Values estimated by a neural network for real and hypothetical materials (not first-principles results)

compound  theory  remark  predicted optical gap E_opt from Tauc extrapolation [eV]
amorphous La26S16Se51Ta7  ML-r2SCAN with HSE06's shift  a learned potential made the glass; this method failed a lab check  2.26
amorphous La0.76Mg0.24O1.38  ML-r2SCAN with HSE06's shift  a learned potential made the glass; this method failed a lab check  4.89
amorphous Sb20Si35Te45  ML-r2SCAN with HSE06's shift  a learned potential made the glass; this method failed a lab check  0.82
amorphous Sb61Si39  ML-r2SCAN with HSE06's shift  a learned potential made the glass; this method failed a lab check  0.39